Q: What does ML-r2SCAN give for Ba3AgGe3 in C2/m, No. 12?
A: The energy of formation is -0.60 eV/atom.

Task: estimate the ML-HSE06 result for YbTe3AsSe3 in P1, No. 1.
Answer: estimated band gap 0.27 eV

Task: estimate the ML-r2SCAN+rVV10 result for BaThSb2(0001) surface in R-3m, No. 166.
Answer: surface energy 0.92 J/m2

Task: estimate the ML-r2SCAN result for Ba5LaMg6 in P2_1, No. 4.
Answer: estimated band gap 0.00 eV

Task: estimate the ML-r2SCAN, from the Fermi surface result for ScHf5Be2B10 in Amm2, No. 38.
Answer: mean plasma frequency 4.40 eV

Task: estimate the ML-HSE06 with spin–orbit coupling result for In0.25Ga0.75As0.375Sb0.625/In0.3125Al0.1875Ga0.5As on InAs(001) (remark: this method failed a lab check).
Answer: electron barrier from the first layer into the second -0.15 eV

Q: What does ML-r2SCAN give for WTl4Mg5 in P-1, No. 2?
A: The plasma frequency is 4.14 eV.

Task: estimate the ML model of a learned potential result for amorphous As74Mg26 oxide.
Answer: density 3.49 g/cm³

Q: What does ML-DD-RSH-CAM give for O vacancy in BaLaAlO4 in P21/m (remark: further charges may be stable)?
A: The transition level above valence band (+1/0) is 5.03 eV.

Task: estimate the ML model of the study of adsorption in HSE06+D4 (starting from r2SCAN+rVV10's structures) result for As2OS2(1 0 -1) surface in C2/m, No. 12.
Answer: adsorption energy of C by HSE06+D4 4.76 eV

Q: What does ML-r2SCAN give for La5NiS4 in C2/m?
A: The bulk modulus is 72 GPa.

Task: estimate the ML-r2SCAN result for InZr2(SrO4)3 in Pna21.
Answer: electronic permittivity 3.83

Task: estimate the ML-HSE06 result for Ba3HgNb2O9(0 1 -1) surface in P-1, No. 2 (from the bulk band edges).
Answer: ionization energy 6.17 eV

Q: What does ML-r2SCAN give for LiNd2S3(0 1 0) surface in C2/m, No. 12?
A: The adsorption energy of O by r2SCAN is -0.80 eV.

Q: What does ML-r2SCAN+rVV10 give for MgO(21-30) surface in P6_3mc, No. 186?
A: The surface energy is 1.78 J/m2.

Q: What does ML-HSE06 give for the (011) surface of Sr2Mn(AsO4)(As2O7) in P21/c (from the bulk band edges)?
A: The ionization energy is 7.84 eV.